Estimates for ideal, clean interfaces

[ML-estimated r2SCAN+rVV10] P4/nmm PbClF(001) on Fd-3m ZnRh2O4(100): separation work = 1.1 J m-2
[ML-estimated r2SCAN+rVV10] Fd-3m SrPd2(100) on Fd-3m MgAl2O4(100) (remark: this method failed a lab check: work of separation): separation work = 2.1 J m-2
[ML-estimated r2SCAN+rVV10] BiAlO₃ (11-20) deposited on AlN (10-10): separation work = 2.5 J m-2
[ML-estimated r2SCAN+rVV10] Cu₃Au (100) deposited on Nb₅Te₄ (110): separation work = 1.7 J m-2
[ML-estimated r2SCAN+rVV10] Rh (110) deposited on ScPt (111): separation work = 4.3 J m-2
[ML-estimated r2SCAN+rVV10] I4/mcm CoSn2(100) on Pnnm RuAs2(001) (remark: this method failed a lab check: work of separation): separation work = 2 J m-2
[ML-estimated r2SCAN+rVV10] FeB (001) deposited on Ca₃WO₆ (001) (remark: this method failed a lab check: work of separation): separation work = 1.8 J m-2
[ML-estimated r2SCAN+rVV10] TbZn (110) deposited on CaZn₂As₂ (0001) (remark: this method failed a lab check: work of separation): separation work = 1.7 J m-2
[ML-estimated r2SCAN+rVV10] I41/amd Mo2N(001) on Pnma LaYO3(001) (remark: this method failed a lab check: work of separation): separation work = 1.6 J m-2
[ML-estimated r2SCAN+rVV10] NdPt₂ (110) deposited on GdScO₃ (001) (remark: this method failed a lab check: work of separation): separation work = 2 J m-2
[ML-estimated r2SCAN+rVV10] CoAl (110)/Zr-terminated ZrB₂ (0001) stack (remark: this method has passed no lab check, and failed one on pairs that react): ideal work of separation (W_sep) = 4.5 J m-2
[ML-estimated r2SCAN+rVV10] Ti (0001) deposited on CoSi (100): separation work = 4.5 J m-2
[ML-estimated r2SCAN+rVV10] YH₂ (111) deposited on Mn₂Au (001): separation work = 2 J m-2
[ML-estimated r2SCAN+rVV10] Re (0001)/Ti₂N (111) stack (remark: this method has passed no lab check, and failed one on pairs that react): ideal work of separation (W_sep) = 3.9 J m-2
[ML-estimated r2SCAN+rVV10] I-43d Cu15Si4(100) on I4/m Ta4N5(001): separation work = 2 J m-2
[ML-estimated r2SCAN+rVV10] FeNi₃ (100) deposited on IrP₃ (100) (remark: this method failed a lab check: work of separation): separation work = 4 J m-2
[ML-estimated r2SCAN+rVV10] HoTl (100) deposited on Au (111): separation work = 3.2 J m-2
[ML-estimated r2SCAN+rVV10] R-3 Mo3Te4(10-11) on P63/mmc Tc(10-11): separation work = 2.4 J m-2
[ML-estimated r2SCAN+rVV10] LaNi₂ (111) deposited on Fe₄N (100): separation work = 2.9 J m-2
[ML-estimated r2SCAN+rVV10] AgScSe₂ (10-10) deposited on MoSe₂ (0001): separation work = 0.3 J m-2
[ML-estimated r2SCAN+rVV10] Ti₂AlC (0001) deposited on cubic BN (110) (remark: this method failed a lab check: work of separation): separation work = 3.8 J m-2
[ML-estimated r2SCAN+rVV10] Hf (10-10) deposited on ThSiO₄ (110) (remark: this method failed a lab check: work of separation): separation work = 2 J m-2
[ML-estimated r2SCAN+rVV10] FeCo (110) deposited on SnS (100) (remark: this method failed a lab check: work of separation): separation work = 1.7 J m-2
[ML-estimated r2SCAN+rVV10] Li(110) on YPO4(100) (zircon structure) (remark: this method failed a lab check: a work of adhesion's change between two substrates): ideal work of separation (W_sep) = 1.1 J m-2
[ML-estimated r2SCAN+rVV10] Cu₂HgSiS₄ (010) deposited on cubic CdSe (110): separation work = 0.5 J m-2
[ML-estimated r2SCAN+rVV10] TiN (100) deposited on BaI₂ (100) (remark: this method failed a lab check: work of separation): separation work = 0.4 J m-2
[ML-estimated r2SCAN+rVV10] Cu₃AsS₄ (010) deposited on ZnSiN₂ (100): separation work = 1.2 J m-2
[ML-estimated r2SCAN+rVV10] Fm-3m DyH2(111) on P63/mmc Os(10-11): separation work = 3.5 J m-2
[ML-estimated r2SCAN+rVV10] YPd₃ (110) deposited on BP (110) (remark: this method failed a lab check: work of separation): separation work = 2.7 J m-2
[ML-estimated r2SCAN+rVV10] Sb₂Te₃ (0001) deposited on cubic HfO₂ (111): separation work = 0.3 J m-2
[ML-estimated r2SCAN+rVV10] CuTe (001) deposited on ScSi (010): separation work = 1.2 J m-2
[ML-estimated r2SCAN+rVV10] Ni(001) on B2O3(01−11) (trigonal boria structure) (remark: this method failed a lab check: a work of adhesion's change between two substrates): ideal work of separation (W_sep) = 0.6 J m-2